ML-r²SCAN+rVV10 predicts that Ca9Er2Zn3S15 [Fm-3] has a bulk modulus of 63 GPa.
ML-r2SCAN predicts that YPd2Cu3 [P6/mmm] has a bulk modulus of 137 GPa.
ML-r2SCAN gives GeSi2S6 [C2/c] a bulk modulus of 29.2 GPa.
ML-revTPSS predicts that Ba5AlRe3SiB3 [Pmma] has a bulk modulus of 37.4 GPa.
ML-r²SCAN+rVV10 gives Na2C6O4I2·4H2O [P-1] a bulk modulus of 20.5 GPa.
ML-r2SCAN gives CaAg2VO4 [P-1] a bulk modulus of 103 GPa.
ML-r2SCAN predicts that Ba8Ti28Ga4Ag5Pt35 [P-6m2] has a bulk modulus of 103 GPa.
ML-r²SCAN+rVV10 gives Ti3Ni5P4 [Pm] a bulk modulus of 199 GPa.